Surrogate-model predictions

[estimated r2SCAN+rVV10] BiTi8O7(010) on Na2PtO2(001) (remark: this method failed a lab check: work of separation): work of separation = 1.1 J/m²
[estimated r2SCAN+rVV10] Pt3Ge2(101) on Pt2Si(101): work of separation = 2.4 J/m²
[estimated r2SCAN+rVV10] Au2O3(010) on Nb2O5(100): work of separation = 1.5 J/m²
[estimated r2SCAN+rVV10] SrPd2(100) on KLuS2(0001) (remark: this method failed a lab check: work of separation): work of separation = 1 J/m²
[estimated r2SCAN+rVV10] Si3Ge(112) [diamond structure (110)] on CdF2(110): work of separation = 2 J/m²
[estimated r2SCAN+rVV10] Co2Si(001) on PbF2(111) (remark: this method failed a lab check: work of separation): work of separation = 0.8 J/m²
[estimated r2SCAN+rVV10] Nb6C5(11-1) on Be(10-11): work of separation = 3.2 J/m²
[estimated r2SCAN+rVV10] NaYS2(0001) on Si(111): work of separation = 0.5 J/m²